Every entry in this file is a machine-learned estimate of what the listed functional would return, not a calculated or measured result. Some random noise has been added.

Checked the surrogate r2SCAN segregation energy (dopant energy at the best interface site minus that inside the semiconductor) for the W interstitial located at the Si(001)/Al₂Hf₂O₇ boundary (remark: an idealized interface; a learned potential made the glass) and got -0.13 eV.
For the pair binding energy for neutral defects (isolated defects minus complex) for Cu on Si's site next to Sc on Si's site in diamond cubic Si (Fd-3m), the surrogate HSE06 value is 2.2 eV.
The value we adopt for the surrogate HSE06 binding energy (energy cost of separating the pair) for neutral pair from neutral constituents of Ru on Si's site next to interstitial Li in zinc-blende SiGe (F-43m, an ordered alloy) is about 1.4 eV.
The segregation energy (final minus initial energy as the dopant leaves the semiconductor interior for the best interface site) that surrogate r2SCAN assigns to an interstitial C atom sitting between the HfRh (relaxed from COD 1522742) film and the Si(001) surface (remark: an idealized interface) is -3.92 eV.
Surrogate r2SCAN puts the best-site segregation energy (interface minus semiconductor interior) for interstitial Zr at the buried interface of Al₀.₆Ti₀.₄O₁.₇-covered Si(001) (remark: an idealized interface; a learned potential made the glass) at about -2.3 eV.
For the dopant segregation energy (positive if the dopant prefers the semiconductor interior to every interface site) for one Sc atom in an interstitial position at the interface of Si(001) with an overlayer of NbCo₂Ga (remark: an idealized interface), the surrogate r2SCAN value is -3.5 eV.
System: a vacancy of Al next to Sb on La's site in rhombohedral LaAlO3 (R-3c); functional: surrogate HSE06; binding energy (positive if they attract) (between neutral defects): 4.8 eV.
Going by surrogate HSE06, the binding energy (positive if they attract) (between neutral defects) for the (Va_{O} + Sc_{i}) complex in zircon (ZrSiO4) should be 2.0 eV.
For the energy of segregation (dopant at the optimal interface site minus dopant in the semiconductor) for the Zr₆FeAl₂ (relaxed from COD 8104156)/Si(001) heterointerface hosting a substitutional S atom (remark: an idealized interface), the surrogate r2SCAN value is about -3.98 eV.
When C occupying one Si site at the buried interface of Ca-covered Si(110) (remark: an idealized interface) is treated with surrogate r2SCAN, the dopant segregation energy (positive if the dopant prefers the semiconductor interior to every interface site) is -1.17 eV.
This section concerns F on As's site next to Sb on In's site in CuAu-I ordered InGaAs2 (P-4m2, an ordered alloy), whose complex binding energy (positive if bound) for neutral defects in surrogate HSE06 is 1.2 eV.
For Sn on a host lattice site at the interface of HfRu on Si(001) (remark: an idealized interface), the interfacial segregation energy (energy at the preferred interface site, taking the semiconductor interior as zero) at the surrogate r2SCAN level of theory is 0.0 eV.
With surrogate HSE06, the binding energy E_b (positive means attraction) for neutral defects for Sb on O's site next to vanadium on Ti's site in anatase TiO2 (I41/amd) is 1.9 eV.
The minimum segregation energy (interface minus semiconductor interior, at the most favourable site) that surrogate r2SCAN assigns to an extra Hf atom between lattice sites at an interface site in the CaSi/Si(110) stack (remark: an idealized interface) is -0.7 eV.
We report the surrogate r2SCAN+rVV10 relaxed separation work for W(110) in contact with Co2Si-structured Ni₂Si(210) across an interface containing an amount of B equivalent to 0.17 ML (remark: this method has passed no lab check, and failed one on pairs that react) as 4.6 J/m^2.
